Approximate values from a learned model for known or invented materials.

Calculations on PdO (P2₁2₁2₁) with ML-r²SCAN yield a band center of the strongest IR absorption of 566 1/cm. Calculations on Mg₂TiPbO₆ (R3) with ML-r²SCAN yield a band center of the strongest IR absorption of 420 1/cm. With ML-PBEsol+U, we obtain for CuSiO₃ (Pmma) a band center of the strongest IR absorption of 860 1/cm. With ML-r²SCAN+rVV10 and r²SCAN, we obtain for ZnBr₂ (P4₂/nmc) a band center of the strongest IR absorption of 194 1/cm.